Estimates for ideal, clean interfaces

orthorhombic SrCO₃(001) with a perovskite SrBiO₃(011) overlayer / ML-predicted r2SCAN+rVV10 / work of separation (WoS) 1.07 J/m2
K(110)/ZrO₂(1̄11) (baddeleyite structure) / ML-predicted r2SCAN+rVV10 (remark: this method failed a lab check: a work of adhesion's change between two substrates) / interfacial cleavage energy 0.56 J/m2
cubic SrCl₂(111) with a tetragonal HfO₂(001) overlayer / ML-predicted r2SCAN+rVV10 / work of separation (WoS) 0.41 J/m2
I-42m Cu2HgGeS4(110) on Fd-3m La2Zr2O7(110) / ML-predicted r2SCAN+rVV10 / work of separation (WoS) 0.65 J/m2
hexagonal Nb₅N₆(0001) with a fcc Al(111) overlayer / ML-predicted r2SCAN+rVV10 / work of separation (WoS) 1.89 J/m2
R32 Ni3Se2(11-20) on Pm-3m TmMg(110) / ML-predicted r2SCAN+rVV10 / work of separation (WoS) 3.34 J/m2
Fm-3m Li3Sb(111) on P6/mmm Li3N(10-10) / ML-predicted r2SCAN+rVV10 / work of separation (WoS) 0.81 J/m2
Fm-3m Pd(110) on C2/m Ta2Te3(20-1) / ML-predicted r2SCAN+rVV10 / work of separation (WoS) 1.64 J/m2
Li(110)/MgTiO₃(0001) (ilmenite structure) / ML-predicted r2SCAN+rVV10 (remark: this method failed a lab check: a work of adhesion's change between two substrates) / interfacial cleavage energy 1.94 J/m2
hexagonal TaSi₂(0001) with a 1T-PtTe₂(0001) overlayer / ML-predicted r2SCAN+rVV10 / work of separation (WoS) 1.23 J/m2
orthorhombic PdP₂O₆(010) with a cubic VN(100) overlayer / ML-predicted r2SCAN+rVV10 (remark: this method failed a lab check: work of separation) / work of separation (WoS) 1.34 J/m2
cubic GaAs(110) with a tetragonal YSi₂(001) overlayer / ML-predicted r2SCAN+rVV10 (remark: this method failed a lab check: work of separation) / work of separation (WoS) 0.9 J/m2
orthorhombic AlTaO₄(010) with a tetragonal W₅Si₃(110) overlayer / ML-predicted r2SCAN+rVV10 (remark: this method failed a lab check: work of separation) / work of separation (WoS) 1.9 J/m2
α-Nd₂S₃(101) with an orthorhombic Ti₆Ge₅(011) overlayer / ML-predicted r2SCAN+rVV10 (remark: this method failed a lab check: work of separation) / work of separation (WoS) 1.28 J/m2
Pm-3n V3Si(100) on Pm-3m AuZn(110) / ML-predicted r2SCAN+rVV10 / work of separation (WoS) 3.05 J/m2
perovskite LaLuO₃(001) with an orthorhombic Pd₇Se₄(010) overlayer / ML-predicted r2SCAN+rVV10 (remark: this method failed a lab check: work of separation) / work of separation (WoS) 1.25 J/m2
trigonal IrGe₄(101̄1) with an orthorhombic CaTi₂O₄(001) overlayer / ML-predicted r2SCAN+rVV10 / work of separation (WoS) 1.59 J/m2
Cmm2 V2MoO8(010) on Pnma BaCu2Se2(100) / ML-predicted r2SCAN+rVV10 / work of separation (WoS) 1.32 J/m2
scheelite CaWO₄(101) with a pyrite-type RuTe₂(100) overlayer / ML-predicted r2SCAN+rVV10 / work of separation (WoS) 0.34 J/m2
β′-NbRu(101) with an orthorhombic Mo₂C(101) overlayer / ML-predicted r2SCAN+rVV10 / work of separation (WoS) 4.72 J/m2
orthorhombic BaI₂(001) with a cubic TmMg(100) overlayer / ML-predicted r2SCAN+rVV10 (remark: this method failed a lab check: work of separation) / work of separation (WoS) 0.78 J/m2
tetragonal HfO₂(001) with a fcc Cu(110) overlayer / ML-predicted r2SCAN+rVV10 (remark: this method failed a lab check: work of separation) / work of separation (WoS) 1.19 J/m2
hexagonal TaS₂(0001) with a cubic DyH₂(111) overlayer / ML-predicted r2SCAN+rVV10 / work of separation (WoS) 2 J/m2
La(001)/TiB(101) (FeB structure) / ML-predicted r2SCAN+rVV10 (remark: this method has passed no lab check, and failed one on pairs that react) / interfacial cleavage energy 2.85 J/m2
cubic K₂Se(110) with a cubic CuCl(100) overlayer / ML-predicted r2SCAN+rVV10 / work of separation (WoS) 0.81 J/m2
tetragonal BiOCl(001) with a cubic AgCl(100) overlayer / ML-predicted r2SCAN+rVV10 / work of separation (WoS) 0.52 J/m2
cubic C(110) with a tetragonal TaP(001) overlayer / ML-predicted r2SCAN+rVV10 (remark: this method failed a lab check: work of separation) / work of separation (WoS) 5.99 J/m2
tetragonal Sr₄As₂O(101) with a fcc Ag(100) overlayer / ML-predicted r2SCAN+rVV10 (remark: this method failed a lab check: work of separation) / work of separation (WoS) 1.04 J/m2
orthorhombic RuSb₂(101) with a fcc Ag(100) overlayer / ML-predicted r2SCAN+rVV10 (remark: this method failed a lab check: work of separation) / work of separation (WoS) 1.86 J/m2
zinc-blende BeTe(110) with an orthorhombic MgGeN₂(010) overlayer / ML-predicted r2SCAN+rVV10 / work of separation (WoS) 0.99 J/m2
tetragonal TeO₂(101) with a cubic ScAuSn(100) overlayer / ML-predicted r2SCAN+rVV10 / work of separation (WoS) 1.61 J/m2
P63/mmc Ti(0001) on Pbcn W2C(010) / ML-predicted r2SCAN+rVV10 / work of separation (WoS) 5.69 J/m2